# Machine-learning estimates

formula & symmetry & functional & remark & result \\
\hline
tetragonal Y6Si18Ag2Ge9Pd & I4/mmm & ML-r2SCAN & - & plasma frequency 2.76 eV \\
non-crystalline In0.64Ge0.36O1.68 & - & ML-r2SCAN with HSE06's shift & a learned potential made the glass; this method failed a lab check & estimated Tauc gap 2.56 eV \\